Values estimated by a neural network for possibly hypothetical materials (not calculations)

- AlInO₃ [P6₃/mmc, #194], tin-for-indium substitution (Sn_In): an ML model of the study of a defect (r²SCAN, against HSE06's band edges) (remark: further charges may be stable) defect formation energy E_f (E_F at midgap, most favorable chemical potentials) -0.83 eV
- Mg8Te7Se [F-43m], Se on Te's site, in the growth that favours it most: ML-r²SCAN+rVV10 with HSE06 band edges (remark: further charges may be stable) formation energy with the Fermi level at midgap 0.06 eV